Surrogate-model predictions

HfO2 (P21/c, No. 14), migration of the Te_O–V_O pair, monoclinic, q = +2 by ML-predicted HSE06 => migration barrier 2.96 eV
BN (F-43m, No. 216), Pt_i migration, zinc-blende, q = +2 by ML-predicted r²SCAN => migration barrier 2.15 eV
O2Ti (P42/mnm, No. 136), Ga_i migration, rutile, q = +1 by surrogate r²SCAN => migration barrier 0.91 eV
CdTe, migration of the Ta_Cd–V_Cd pair, q = -1 by surrogate r²SCAN => migration barrier 1.48 eV